- AgTaO3/Ba0.5Pb0.5HfO3 on BaSnO3(001): an ML model of a dielectric-dependent hybrid + spin-orbit coupling (remark: this method failed a lab check) VBO (first layer − the second layer) 0.09 eV
- junction between YAl₀.₅In₀.₅O₃ and SrZr₀.₇₅Hf₀.₂₅O₃, strained to LaAl₀.₅Ga₀.₅O₃ (001): an ML model of a dielectric-dependent hybrid + spin-orbit coupling (remark: this method failed a lab check) VBO (first layer − the second layer) 0.20 eV
- KNbO3/AgNbO3 on Ba0.5Ca0.5GeO3(001): an ML model of a dielectric-dependent hybrid + spin-orbit coupling (remark: this method failed a lab check) VBO (first layer − the second layer) -0.93 eV
- junction between Sr₀.₅Pb₀.₅TiO₃ and BaTiO₃, strained to Sr₀.₅Pb₀.₅TiO₃ (001): an ML model of a dielectric-dependent hybrid + spin-orbit coupling (remark: this method failed a lab check) VBO (first layer − the second layer) 0.79 eV
- junction between Ca₀.₅Pb₀.₅HfO₃ and PbSnO₃, strained to LaInO₃ (001): an ML model of a dielectric-dependent hybrid + spin-orbit coupling (remark: this method failed a lab check) VBO (first layer − the second layer) 0.45 eV
- junction between NaNbO₃ and KTa₀.₇₅Sb₀.₂₅O₃, strained to PbTiO₃ (001): an ML model of a dielectric-dependent hybrid + spin-orbit coupling (remark: this method failed a lab check) VBO (first layer − the second layer) 0.35 eV
- SrTiO3/BiGa0.75In0.25O3 on SrHf0.5Sn0.5O3(001): an ML model of a dielectric-dependent hybrid + spin-orbit coupling (remark: this method failed a lab check) VBO (first layer − the second layer) -0.40 eV
- Ba0.5Ca0.5Zr0.75Sn0.25O3/SrSnO3 on K0.5Ag0.5TaO3(001): an ML model of a dielectric-dependent hybrid + spin-orbit coupling (remark: this method failed a lab check) VBO (first layer − the second layer) 0.18 eV
- Ba0.5Ca0.5ZrO3/BaZrO3 on SrZrO3(001): an ML model of a dielectric-dependent hybrid + spin-orbit coupling (remark: this method failed a lab check) VBO (first layer − the second layer) -0.10 eV
- Sr0.5Pb0.5Sn0.75Ti0.25O3/SrZrO3 on BiScO3(001): an ML model of a dielectric-dependent hybrid + spin-orbit coupling (remark: this method failed a lab check) VBO (first layer − the second layer) 1.11 eV
- junction between LaAl₀.₇₅Sc₀.₂₅O₃ and PbZr₀.₂₅Ge₀.₇₅O₃, strained to Ba₀.₅Sr₀.₅TiO₃ (001): an ML model of a dielectric-dependent hybrid + spin-orbit coupling (remark: this method failed a lab check) VBO (first layer − the second layer) -0.83 eV
- LaAl0.25Sc0.75O3/La0.5Y0.5LuO3 on SrSnO3(001): an ML model of a dielectric-dependent hybrid + spin-orbit coupling (remark: this method failed a lab check) VBO (first layer − the second layer) -0.42 eV
- junction between β-Al₀.₅In₀.₂₅Ga₁.₂₅O₃ and β-(Al₀.₂₅Ga₀.₇₅)₂O₃, strained to β-Al₁.₂₅Ga₀.₇₅O₃ (2̄01): an ML model of a dielectric-dependent hybrid + spin-orbit coupling (remark: this method failed a lab check) VBO (first layer − the second layer) 0.25 eV
- K0.5Ag0.5TaO3/KNbO3 on PbTiO3(001): an ML model of a dielectric-dependent hybrid + spin-orbit coupling (remark: this method failed a lab check) VBO (first layer − the second layer) 0.19 eV
- β-Al0.75Ga1.25O3/β-Al1.5In0.5O3 on β-Ga2O3(001): an ML model of a dielectric-dependent hybrid + spin-orbit coupling (remark: this method failed a lab check) VBO (first layer − the second layer) 0.21 eV
- junction between BaHf₀.₇₅Ti₀.₂₅O₃ and Ba₀.₅Ca₀.₅Sn₀.₇₅Ti₀.₂₅O₃, strained to SrSnO₃ (001): an ML model of a dielectric-dependent hybrid + spin-orbit coupling (remark: this method failed a lab check) VBO (first layer − the second layer) 0.22 eV
- junction between KNbO₃ and BiAlO₃, strained to LaInO₃ (001): an ML model of a dielectric-dependent hybrid + spin-orbit coupling (remark: this method failed a lab check) VBO (first layer − the second layer) -0.23 eV
- junction between PbTi₀.₂₅Ge₀.₇₅O₃ and CaSnO₃, strained to BiAl₀.₂₅Sc₀.₇₅O₃ (001): an ML model of a dielectric-dependent hybrid + spin-orbit coupling (remark: this method failed a lab check) VBO (first layer − the second layer) 1.66 eV
- junction between PbTiO₃ and YAl₀.₂₅In₀.₇₅O₃, strained to NaNbO₃ (001): an ML model of a dielectric-dependent hybrid + spin-orbit coupling (remark: this method failed a lab check) VBO (first layer − the second layer) 1.09 eV
- junction between β-Al₀.₂₅In₀.₅Ga₁.₂₅O₃ and β-Al₁.₅In₀.₂₅Ga₀.₂₅O₃, strained to β-Ga₂O₃ (2̄01): an ML model of a dielectric-dependent hybrid + spin-orbit coupling (remark: this method failed a lab check) VBO (first layer − the second layer) 0.58 eV
- junction between BaHf₀.₇₅Ti₀.₂₅O₃ and AgTa₀.₂₅Sb₀.₇₅O₃, strained to KTaO₃ (001): an ML model of a dielectric-dependent hybrid + spin-orbit coupling (remark: this method failed a lab check) VBO (first layer − the second layer) -0.65 eV
- Ba0.5Pb0.5ZrO3/Sr0.5Ca0.5ZrO3 on Sr0.5Pb0.5SnO3(001): an ML model of a dielectric-dependent hybrid + spin-orbit coupling (remark: this method failed a lab check) VBO (first layer − the second layer) 1.01 eV
- junction between PbTiO₃ and K₀.₅Na₀.₅SbO₃, strained to Ba₀.₅Pb₀.₅Hf₀.₂₅Ti₀.₇₅O₃ (001): an ML model of a dielectric-dependent hybrid + spin-orbit coupling (remark: this method failed a lab check) VBO (first layer − the second layer) 1.58 eV
- junction between LaScO₃ and La₀.₅Bi₀.₅ScO₃, strained to NaTa₀.₅Sb₀.₅O₃ (001): an ML model of a dielectric-dependent hybrid + spin-orbit coupling (remark: this method failed a lab check) VBO (first layer − the second layer) -0.81 eV